## Cu5GdBa2S6(001) surface (space group C2/m, monoclinic)
ML-DFT-r2SCAN results
surface energy: 0.56 J/m²

## CrCsS2(10-17) surface (space group R-3m, rhombohedral)
ML-DFT-r2SCAN results
surface energy: 0.39 J/m²

## MgSiCO5(102) surface (space group Pmmn, orthorhombic)
ML-r2SCAN+rVV10 results
surface energy: 0.83 J/m²

## ScPdSr(100) surface (space group Pnma, orthorhombic)
ML-DFT-r2SCAN results
surface energy: 0.71 J/m²

## GeSi2(301) surface (space group Imma, orthorhombic)
ML-DFT-r2SCAN results
surface energy: 1.39 J/m²

## La2GeC (space group P63/mmc), (10-10) surface
ML-DFT-r2SCAN results
surface energy: 0.62 J/m²

## YCd3 (space group P63/mmc), (11-20) surface
ML-DFT-r2SCAN results
surface energy: 0.93 J/m²

## Ce5BSe2S2(20-1) surface (space group C2/m, monoclinic)
ML-DFT-r2SCAN results
surface energy: 0.79 J/m²

## RuHf5V6(010) surface (space group Immm, orthorhombic)
ML-DFT-r2SCAN results
surface energy: 2.06 J/m²

## VBiZr3(110) surface (space group Pm-3m, cubic)
ML-DFT-r2SCAN results
surface energy: 1.41 J/m²

## YTi3Ni6B6 (space group C2/m), (001) surface
ML-DFT-PBEsol results
surface energy: 2.28 J/m²

## Ga3Au2PtRb3(30-31) surface (space group P-62m, hexagonal)
ML-DFT-r2SCAN results
surface energy: 0.34 J/m²

## In3Tl2Ti10N5(11-20) surface (space group P6_3/mmc, hexagonal)
ML-DFT-r2SCAN results
surface energy: 1.62 J/m²

## BaP2(102) surface (space group P2_1/m, monoclinic)
ML-DFT-r2SCAN results
surface energy: 0.54 J/m²

## Na4SCl2 (space group I-42d), (301) surface
ML-r2SCAN+rVV10 results
surface energy: 0.40 J/m²

## Ti2TaB6 (space group R-3m), (01-18) surface
ML-DFT-r2SCAN results
surface energy: 3.02 J/m²

## Ba6SrCuSn8O24 (space group Cmcm), (111) surface
ML-DFT-r2SCAN results
surface energy: 1.19 J/m²

## Ca2Bi2SiO4(PO4)2 (space group P1), (11-1) surface
ML-r2SCAN+rVV10 results
surface energy: 0.85 J/m²

## Fe4In12Ti2Ca3(231) surface (space group I4/m, tetragonal)
ML-DFT-r2SCAN results
surface energy: 0.85 J/m²

## ScBr2Cl2 (space group Immm), (001) surface
ML-r2SCAN+rVV10 results
surface energy: 0.12 J/m²

## CdPb2O2I2(001) surface (space group C2/m, monoclinic)
ML-r2SCAN+rVV10 results
surface energy: 0.21 J/m²

## In2BiLaSe4(001) surface (space group P2/m, monoclinic)
ML-r2SCAN+rVV10 results
surface energy: 0.26 J/m²

## IrMnBaO6(0001) surface (space group P-31c, trigonal)
ML-DFT-r2SCAN results
surface energy: 0.80 J/m²

## Ni9Si(010) surface (space group Cmmm, orthorhombic)
ML-DFT-r2SCAN results
surface energy: 2.39 J/m²

## CuHf4C2S(20-21) surface (space group P-6m2, hexagonal)
ML-DFT-PBEsol results
surface energy: 1.88 J/m²

## Li8O(SO4)3 (space group Fm-3c), (100) surface
ML-r2SCAN+U+rVV10 results
surface energy: 0.47 J/m²

## HgAg2SiSe4(110) surface (space group Pmn2_1, orthorhombic)
ML-r2SCAN+rVV10 results
surface energy: 0.27 J/m²

## SnCuPd6(111) surface (space group P4/mmm, tetragonal)
ML-DFT-r2SCAN results
surface energy: 1.51 J/m²

## Ni2Lu2I(0001) surface (space group R-3m, rhombohedral)
ML-DFT-r2SCAN results
surface energy: 0.07 J/m²

## AcVGe3 (space group P63/mmc), (21-30) surface
ML-r2SCAN+rVV10 results
surface energy: 1.41 J/m²

## GaNbTi2(131) surface (space group Cmcm, orthorhombic)
ML-DFT-r2SCAN results
surface energy: 2.14 J/m²

## Mg4HgCd4S9 (space group P3m1), (11-20) surface
ML-DFT-r2SCAN results
surface energy: 0.49 J/m²